monoclinic LaY2Sb2 (P21/m) by ML-r²SCAN => hyperbolic bandwidth 0.00 eV
tetragonal HgIrSr2N (P4/mmm) by ML-r²SCAN => hyperbolic bandwidth 0.00 eV